Learned estimates of DFT results for known or invented materials (not first-principles results):

At the ML-HSE06 + spin-orbit coupling level, Al0.1875Ga0.8125P/AlAs0.0625P0.9375 on InP(001) shows an estimated band gap of AlAs0.0625P0.9375 of 1.42 eV. According to ML-HSE06 + spin-orbit coupling, the Si0.09375Ge0.90625/AlP heterojunction on Si0.0625Ge0.9375(001) has an estimated band gap of AlP of 1.75 eV. According to ML-HSE06 + spin-orbit coupling, AlAs0.125P0.8125Sb0.0625/GaAs0.9375P0.0625 on GaAs0.9375P0.0625(001) has an estimated band gap of GaAs0.9375P0.0625 of 1.38 eV. According to ML-HSE06 + spin-orbit coupling, the In0.8125Al0.1875P/In0.6875Al0.3125As0.75Sb0.25 heterojunction on InAs(001) has an estimated band gap of In0.6875Al0.3125As0.75Sb0.25 of 0.640 eV. According to ML-HSE06 + spin-orbit coupling, the In0.5625Al0.0625Ga0.375As/In0.5625Ga0.4375As0.1875P0.8125 heterojunction on InP(110) has an estimated band gap of In0.5625Ga0.4375As0.1875P0.8125 of 1.12 eV. At the ML-HSE06 + spin-orbit coupling level, In0.5625Al0.25Ga0.1875As/Zn0.1875Cd0.3125Mg0.5Se on InP(001) shows an estimated band gap of Zn0.1875Cd0.3125Mg0.5Se of 2.49 eV. According to ML-HSE06 + spin-orbit coupling, the Zn0.625Cd0.375S0.125Se0.875/AlAs heterojunction on Ge(110) has an estimated band gap of AlAs of 1.96 eV. At the ML-HSE06 + spin-orbit coupling level, the Al0.6875Ga0.3125As/Hg0.0625Mg0.9375S heterojunction on ZnS0.0625Se0.8125Te0.125(110) shows an estimated band gap of Hg0.0625Mg0.9375S of 3.84 eV. According to ML-HSE06 + spin-orbit coupling, the MgS0.875Se0.125/ZnSe heterojunction on AlP(001) has an estimated band gap of ZnSe of 2.35 eV. According to ML-HSE06 + spin-orbit coupling, Al0.625Ga0.375As/GaAs on Al0.375Ga0.625As(001) has an estimated band gap of GaAs of 1.29 eV. At the ML-HSE06 + spin-orbit coupling level, GaSb/Hg0.25Zn0.75Te on InAs(001) shows an estimated band gap of Hg0.25Zn0.75Te of 1.23 eV. According to ML-HSE06 + spin-orbit coupling, the Al0.0625Ga0.9375As0.4375Sb0.5625/GaAs0.0625Sb0.9375 heterojunction on In0.375Ga0.625As(001) has an estimated band gap of GaAs0.0625Sb0.9375 of 0.638 eV. According to ML-HSE06 + spin-orbit coupling, ZnSe0.4375Te0.5625/AlSb on GaSb(001) has an estimated band gap of AlSb of 1.47 eV. According to ML-HSE06 + spin-orbit coupling, In0.1875Al0.8125As/GaAs0.5625P0.4375 on GaAs(110) has an estimated band gap of GaAs0.5625P0.4375 of 1.61 eV. According to ML-HSE06 + spin-orbit coupling, the In0.375Al0.3125Ga0.3125P/GaAs0.625P0.375 heterojunction on Al0.25Ga0.75P(001) has an estimated band gap of GaAs0.625P0.375 of 1.75 eV. According to ML-HSE06 + spin-orbit coupling, the In0.0625Al0.4375Ga0.5N/Al0.0625Ga0.9375N heterojunction on GaN(0001) has an estimated band gap of Al0.0625Ga0.9375N of 3.37 eV. At the ML-HSE06 + spin-orbit coupling level, the AlAs0.25Sb0.75/In0.0625Ga0.9375As0.5Sb0.5 heterojunction on Zn0.625Cd0.375Se(001) shows an estimated band gap of In0.0625Ga0.9375As0.5Sb0.5 of 0.71 eV. At the ML-HSE06 + spin-orbit coupling level, InP/GaAs0.8125P0.0625Sb0.125 on GaAs(001) shows an estimated band gap of GaAs0.8125P0.0625Sb0.125 of 1.12 eV. At the ML-HSE06 + spin-orbit coupling level, the InP0.8125Sb0.1875/In0.25Al0.75As heterojunction on InP(110) shows an estimated band gap of In0.25Al0.75As of 1.73 eV. According to ML-HSE06 + spin-orbit coupling, the In0.625Al0.0625Ga0.3125As0.625P0.375/In0.625Ga0.375As0.125P0.875 heterojunction on GaP(001) has an estimated band gap of In0.625Ga0.375As0.125P0.875 of 1.50 eV. According to ML-HSE06 + spin-orbit coupling, the Al0.0625Ga0.9375As0.125Sb0.875/Al0.8125Ga0.1875As heterojunction on GaAs(001) has an estimated band gap of Al0.8125Ga0.1875As of 1.97 eV. At the ML-HSE06 + spin-orbit coupling level, the In0.25Al0.75As/InAs0.125P0.875 heterojunction on InP(001) shows an estimated band gap of InAs0.125P0.875 of 1.23 eV. At the ML-HSE06 + spin-orbit coupling level, the GaAs/Si heterojunction on Si0.25Ge0.75(001) shows an estimated band gap of Si of 0.67 eV. According to ML-HSE06 + spin-orbit coupling, the InAs0.6875P0.3125/In0.3125Al0.125Ga0.5625Sb heterojunction on InAs(001) has an estimated band gap of In0.3125Al0.125Ga0.5625Sb of 0.573 eV. According to ML-HSE06 + spin-orbit coupling, the ZnTe/Al0.25Ga0.75Sb heterojunction on InAs(001) has an estimated band gap of Al0.25Ga0.75Sb of 0.90 eV. At the ML-HSE06 + spin-orbit coupling level, the In0.125Al0.125Ga0.75As/In0.0625Al0.8125Ga0.125As heterojunction on AlP(110) shows an estimated band gap of In0.0625Al0.8125Ga0.125As of 1.34 eV. According to ML-HSE06 + spin-orbit coupling, the AlSb/In0.4375Al0.5625Sb heterojunction on InAs(001) has an estimated band gap of In0.4375Al0.5625Sb of 1.06 eV. According to ML-HSE06 + spin-orbit coupling, Si0.21875Ge0.78125/Si0.25Ge0.75 on Ge0.90625Sn0.09375(001) has an estimated band gap of Si0.25Ge0.75 of 0.545 eV. According to ML-HSE06 + spin-orbit coupling, the InAs0.5P0.5/Zn0.1875Mg0.8125Se heterojunction on In0.525Ga0.475P(001) has an estimated band gap of Zn0.1875Mg0.8125Se of 3.04 eV. At the ML-HSE06 + spin-orbit coupling level, the AlAs0.625P0.375/Zn0.6875Mg0.3125S0.125Se0.875 heterojunction on GaAs(001) shows an estimated band gap of Zn0.6875Mg0.3125S0.125Se0.875 of 2.67 eV. At the ML-HSE06 + spin-orbit coupling level, the In0.625Al0.375P/In0.5625Al0.4375As0.125P0.875 heterojunction on InP(001) shows an estimated band gap of In0.5625Al0.4375As0.125P0.875 of 1.84 eV. According to ML-HSE06 + spin-orbit coupling, ZnS0.9375Te0.0625/In0.625Al0.375P on Zn0.4375Mg0.5625S(001) has an estimated band gap of In0.625Al0.375P of 1.93 eV.